Surrogate-model predictions

| compound | functional | work of separation [J/m²] |
|---|---|---|
| Pt(100) on a LaMg2(100) substrate | ML-r²SCAN+rVV10 | 4.48 |
| Mo3Si(111) on a NbAs2(20-1) substrate | ML-r²SCAN+rVV10 | 3.3 |